1. barium hexafluoroiridate(IV) (R-3): ML-hybrid DFT (HSE06) estimated band gap 2.14 eV